{"compound": "O6 Ta1 Te1 Tl1", "space_group": "P312, trigonal", "method": "ML-r²SCAN+rVV10", "isotope-pure κph at T = 300 K, averaged over directions (BTE, r2SCAN) [W/(m·K)]": 2.17}
{"compound": "La2Zr2O7", "space_group": "Fd-3m", "system": "O migration by the interstitial mechanism, charge: -2, path: the easiest", "method": "ML-r²SCAN on a learned potential's paths", "activation energy for migration [eV]": 2.06}
{"compound": "Ag1 Br1", "space_group": "Fm-3m, cubic", "method": "ML-r²SCAN+rVV10", "K0 [GPa]": 50.2}
{"compound": "TiB2 on c-BN(001)", "method": "ML-r²SCAN with HSE06 band edges", "remark": "this method failed a lab check", "electron barrier height [eV]": 2.59}
{"compound": "Co1 Re1 Tb1", "space_group": "P3m1, trigonal", "method": "ML-r²SCAN", "plasma frequency [eV]": 2.86}
{"compound": "amorphous Sb37Zn11Se52", "method": "ML-r²SCAN", "remark": "a learned potential made the glass", "static relative permittivity εr": 25.7}
{"compound": "Cu1 Ga1 O5 V1", "space_group": "Pnma, orthorhombic", "method": "ML-r²SCAN", "electronic part of the relative permittivity (εel)": 4.54}
{"compound": "Al2 C1 N1", "space_group": "P-4m2, tetragonal", "method": "ML-r²SCAN", "electron-phonon resistivity at 300 K [micro-ohm cm]": 19.2}